About these data: all values are estimated by a machine-learned model of the named method and are neither calculated nor measured. Some random noise has been added.

The value we adopt for the ML-HSE06 sequential binding energy (energy with which the preformed neutral cluster holds one further neutral interstitial) of an interstitial Ru atom added to a vacant site bordered by one Si in substitutional positions in Ge (Fd-3m) is about 4.5 eV.
Entry for a substitutional P atom at an interface site in the Mo3Ge (A15)/Ge(001) stack (remark: an idealized interface): ML-r2SCAN interfacial segregation energy = -2.21 eV.
If you need the pair binding energy (energy of the isolated neutral defects minus that of the neutral pair) for a pair of adjacent defects in GeO2 (P42/mnm) comprising the Mg-on-Ge substitution and an extra Na atom between lattice sites, ML-HSE06 gives 4.1 eV.
Going by ML-r2SCAN, the relaxed separation energy per unit area for an interface holding 3.8 atoms of S per square nanometre between Cr(110) and Y2O3(110) (bixbyite structure) (remark: not checked against measurements) should be 0.7 J/m2.
We report the ML-r2SCAN segregation energy for B substituting for Si placed at the MoN-on-Si(110) interface (remark: an idealized interface) as -1.0 eV.
